Formula & Theory & Remark & Ideal work of separation [J m⁻²] \\
\hline
trigonal SnS2 (0001) on Td-WTe2 (001) & ML-r²SCAN+rVV10 & this method failed a lab check & 0.26 \\
P-31m Ta2N(0001) on Fddd TiSi2(001), fit 4 & ML-r²SCAN+rVV10 & this method failed a lab check & 5.18 \\
cubic CdS (111)A on trigonal CaMg2As2 (10-11) & ML-r²SCAN+rVV10 & this method failed a lab check & 0.91 \\
I41/amd WB(001) on I4/mmm La2O2Te(101), fit 4 & ML-r²SCAN+rVV10 & this method failed a lab check & 0.85 \\
Pnnm NiSb2(010) on Cc Ga2Se3(010) & ML-r²SCAN+rVV10 & this method failed a lab check & 0.55 \\
hexagonal MnSb (10-10) on cubic CsPbCl3 (100) & ML-r²SCAN+rVV10 & this method failed a lab check & 0.32 \\
cubic YH2 (111) on orthorhombic Al2TiO5 (010) & ML-r²SCAN+rVV10 & this method failed a lab check & 1.33 \\
Imm2 SrSi6N8(010) on P2/c ScNbO4(010) & ML-r²SCAN+rVV10 & this method failed a lab check & 1.89 \\
β-KBiS2 (10-14) on orthorhombic RuAs2 (001) & ML-r²SCAN+rVV10 & this method failed a lab check & 1.12 \\
P6/mmm VB2(10-11) on Fm-3m ThO2(111) & ML-r²SCAN+rVV10 & this method failed a lab check & 1.09 \\
P-3m1 NiTe2(0001) on Pnma PtSi(100), fit 3 & ML-r²SCAN+rVV10 & this method failed a lab check & 1.35 \\
orthorhombic TiSi (210) on rhombohedral KBrO3 (11-20) & ML-r²SCAN+rVV10 & this method failed a lab check & 2.22 \\